Q: What does ML-r2SCAN and HSE06 give for tetragonal AgCuPO4 [I-4]?
A: The clamped-ion dielectric permittivity ε(∞) is 3.53.

Task: estimate the ML-r2SCAN and HSE06 result for orthorhombic copper scandium oxide (Cu2Sc2O5) [Pna21].
Answer: clamped-ion dielectric permittivity ε(∞) 4.42

Q: What does ML-r2SCAN and r2SCAN+rVV10 give for orthorhombic bismuth aluminum sulfide (BiAlS3) [Cmc21]?
A: The clamped-ion dielectric permittivity ε(∞) is 6.96.

Task: estimate the ML-HSE06 hybrid DFT result for monoclinic magnesium beryllium sulfide (MgBe2S3) [Cc].
Answer: clamped-ion dielectric permittivity ε(∞) 4.49

Task: estimate the ML-HSE06 hybrid DFT result for CeHfO4 [I41/a].
Answer: clamped-ion dielectric permittivity ε(∞) 5.17

Q: What does ML-HSE06 hybrid DFT give for AgInGeS4 [I-4]?
A: The clamped-ion dielectric permittivity ε(∞) is 5.44.

Task: estimate the ML-r2SCAN and r2SCAN+rVV10 result for orthorhombic beryllium zinc oxide (BeZnO2) [Pna21].
Answer: clamped-ion dielectric permittivity ε(∞) 3.52

Q: What does ML-r2SCAN and HSE06 give for AgBi4F13 [I-4]?
A: The clamped-ion dielectric permittivity ε(∞) is 3.10.

Q: What does ML-HSE06 hybrid DFT give for monoclinic strontium calcium zinc fluoride (SrCa2Zn6F18) [Pm]?
A: The clamped-ion dielectric permittivity ε(∞) is 2.24.

Q: What does ML-r2SCAN meta-GGA give for orthorhombic Al2GaP2Se8 [I222]?
A: The r2SCAN electronic dielectric constant is 5.62.

Q: What does ML-HSE06 hybrid DFT give for rhombohedral barium molybdenum oxide (Ba4MoO6) [R-3c]?
A: The clamped-ion dielectric permittivity ε(∞) is 4.29.

Q: What does ML-HSE06 hybrid DFT give for orthorhombic IrN6F [Pnma]?
A: The clamped-ion dielectric permittivity ε(∞) is 3.47.

Q: What does ML-r2SCAN and HSE06 give for monoclinic Ca2Cu2MoP4WO20 [C2/m]?
A: The clamped-ion dielectric permittivity ε(∞) is 3.24.

Q: What does ML-r2SCAN0 give for trigonal K3SbO5 [P3121]?
A: The clamped-ion dielectric permittivity ε(∞) is 2.36.

Q: What does ML-r2SCAN meta-GGA give for orthorhombic lanthanum orthoborate?
A: The clamped-ion dielectric permittivity ε(∞) is 3.54.

Task: estimate the ML-r2SCAN meta-GGA result for orthorhombic rubidium nickel oxide (RbNiO2) [Cmce].
Answer: clamped-ion dielectric permittivity ε(∞) 4.29

Q: What does ML-r2SCAN+rVV10 and PBEsol give for rhombohedral potassium indium tin sulfide (K3In3SnS8) [R-3m]?
A: The clamped-ion dielectric permittivity ε(∞) is 5.66.

Task: estimate the ML-r2SCAN meta-GGA result for Li5InS4 [P21/m].
Answer: r2SCAN electronic dielectric constant 4.23

Task: estimate the ML-r2SCAN meta-GGA result for tetragonal Zn2TeS [P-4m2].
Answer: clamped-ion dielectric permittivity ε(∞) 6.73

Task: estimate the ML-HSE06 hybrid DFT result for LiGaSe2 [C2/m].
Answer: clamped-ion dielectric permittivity ε(∞) 5.52

Task: estimate the ML-r2SCAN meta-GGA result for orthorhombic scandium lithium fluoride (ScLiF4) [Pnma].
Answer: clamped-ion dielectric permittivity ε(∞) 2.32

Q: What does ML-r2SCAN meta-GGA give for monoclinic K2BiSbSe4 [P21/c]?
A: The clamped-ion dielectric permittivity ε(∞) is 7.38.

Q: What does ML-HSE06 hybrid DFT give for tetragonal LiGeBO4 [I-4]?
A: The clamped-ion dielectric permittivity ε(∞) is 2.79.

Q: What does ML-HSE06 hybrid DFT give for rhombohedral BaZn2(PO4)2 [R-3]?
A: The clamped-ion dielectric permittivity ε(∞) is 2.91.

Task: estimate the ML-HSE06 hybrid DFT result for monoclinic rubidium lithium thorium oxide (Rb2Li2ThO4) [P21/c].
Answer: clamped-ion dielectric permittivity ε(∞) 3.10

Q: What does ML-r2SCAN+U+rVV10 and HSE06 give for hexagonal rubidium trichlorostannate (RbSnCl3) [P63/mmc]?
A: The clamped-ion dielectric permittivity ε(∞) is 3.39.

Task: estimate the ML-HSE06 hybrid DFT result for Tb2Co(MoO4)2(TeO3)2 [P-1].
Answer: clamped-ion dielectric permittivity ε(∞) 4.08

Task: estimate the ML-HSE06 hybrid DFT result for tetragonal Sr2FeTeO6 [I4/m].
Answer: clamped-ion dielectric permittivity ε(∞) 3.93

Q: What does ML-r2SCAN meta-GGA give for Ti2VO4 [C2/m]?
A: The r2SCAN electronic dielectric constant is 8.7.

Task: estimate the ML-r2SCAN+U and HSE06 result for monoclinic yttrium cobalt chloride (YCoCl5) [C2/c].
Answer: clamped-ion dielectric permittivity ε(∞) 3.07

Q: What does ML-HSE06 hybrid DFT give for Rb3YSb2 [P212121]?
A: The clamped-ion dielectric permittivity ε(∞) is 5.57.

Task: estimate the ML-r2SCAN meta-GGA result for monoclinic sodium lead zinc fluoride (Na8Pb3ZnF16) [C2/m].
Answer: r2SCAN electronic dielectric constant 2.37